# A fitted model's guesses for materials that may not exist (not first-principles results)

tetragonal In (I4/mmm, No. 139), isolated Ge solute atom; ML-DFT-r2SCAN; solution energy relative to the elemental solute: 0.7 eV
Fe (Fm-3m), dilute Ir solute; ML-DFT-r2SCAN; solution energy relative to the elemental solute: -0.2 eV
tetragonal Zn (I4$_{1}$/amd, No. 141), isolated La solute atom; ML-DFT-r2SCAN; solution energy relative to the elemental solute: -0.2 eV
face-centered cubic Au, isolated Ge solute atom; ML-DFT-r2SCAN; solution energy relative to the elemental solute: 0.6 eV